Surrogate-model predictions

crystal; space group; system; functional; binding energy when E_F lies at the conduction band's bottom [eV]
HfO2; Pca21; B on the Hf sublattice paired with Zr at a site normally held by Hf at nearest-neighbour distance; ML-HSE06; -0.22